Estimated by a model fitted to DFT

Task: estimate the surrogate HSE06 result for Be on In's site next to interstitial N in InGaZnO4 in P2/m (an ordered alloy) (remark: shallow levels aren't counted).
Answer: donor ionization energy (+/0) 1.09 eV

Q: What does estimated HSE06 give for copper-site lutetium adjacent to copper-site iron in cuprite Cu2O (remark: shallow levels aren't counted)?
A: The (2+/+) charge transition level below the CBM is 1.11 eV.

Q: What does ML-predicted HSE06 give for N on O's site next to interstitial Hf in monoclinic HfO2 in P21/c (remark: shallow levels aren't counted)?
A: The donor ionization energy (+/0) is 0.81 eV.

Task: estimate the ML-HSE06 result for Ge on Ga's site next to Ta on Ga's site in wurtzite GaN in P63mc (remark: shallow levels aren't counted).
Answer: (3+/2+) charge transition level below the CBM 1.16 eV

Task: estimate the surrogate HSE06 result for silicon-site phosphorus adjacent to silicon-site gallium in β-Si3N4 (remark: shallow levels aren't counted).
Answer: (0/2-) charge transition level below the CBM 1.24 eV

Task: estimate the ML-HSE06 result for copper in an interstitial position adjacent to gallium-site magnesium in monoclinic Ga2O3 (remark: shallow levels aren't counted).
Answer: (2+/+) charge transition level below the CBM 3.91 eV

Q: What does ML-predicted HSE06 give for Be on Hf's site next to Sr on Hf's site in HfZrO4 in Pc (an ordered alloy) (remark: shallow levels aren't counted)?
A: The (-/2-) charge transition level below the CBM is 4.16 eV.

Task: estimate the ML-predicted HSE06 result for nitrogen-site selenium adjacent to nitrogen-site carbon in zinc-blende BN (remark: shallow levels aren't counted).
Answer: donor ionization energy (+/0) 5.29 eV

Q: What does ML-estimated HSE06 give for carbon in an interstitial position adjacent to aluminum-site iron in α-Al2O3 (remark: shallow levels aren't counted)?
A: The (3+/+) charge transition level below the CBM is 5.86 eV.

Task: estimate the ML-predicted HSE06 result for zinc-site hafnium adjacent to zinc-site aluminum in cubic ZnTe in F-43m (remark: shallow levels aren't counted).
Answer: (3+/+) charge transition level below the CBM 1.1 eV

Q: What does ML-estimated HSE06 give for gallium-site tantalum adjacent to a gallium antisite on the arsenic site in zinc-blende GaAs (remark: shallow levels aren't counted)?
A: The (0/-) charge transition level below the CBM is 0.14 eV.

Task: estimate the ML-HSE06 result for copper in an interstitial position adjacent to the hafnium vacancy in hafnon (HfSiO4) (remark: shallow levels aren't counted).
Answer: (-/2-) charge transition level below the CBM 5.25 eV

Q: What does surrogate HSE06 give for a carbon antisite on the silicon site adjacent to silicon-site gold in 4H-SiC (remark: shallow levels aren't counted)?
A: The donor ionization energy (+/0) is 2.96 eV.

Q: What does ML-HSE06 give for chromium in an interstitial position adjacent to molybdenum-site rhenium in 2H-MoS2 (remark: shallow levels aren't counted)?
A: The (3+/2+) charge transition level below the CBM is 1.44 eV.